Crystal, Space group, Case, Method, Remark, Result
SrCu2Ge2O7, Pnma, "(210) surface, from the bulk band edges", ML-hybrid DFT (HSE06), -, ionisation energy 7.68 eV
C13H12N2O3, P-1, -, ML-r2SCAN+rVV10, -, hole effective mass 8.7 m_e
(105)-oriented FeNi2Ge2 surface, I4/mmm, -, ML-DFT (r2SCAN), -, vacuum work function 4.67 eV
Ba0.5Sr0.5Zr0.25Hf0.75O3/Ba0.5Ca0.5Hf0.75Ge0.25O3 on AgTaO3(001), -, -, an ML model of a dielectric-dependent hybrid+SOC, this method failed a lab check, band offset VBM(first layer) − VBM(second layer) -0.01 eV